| Formula | Method | Remark | Work of separation [J/m²] |
|---|---|---|---|
| tetragonal Zr$_{9}$S$_{2}$ (001) on a rhombohedral alumina (0001) substrate | ML-r2SCAN+rVV10 | this method failed a lab check | 2.2 |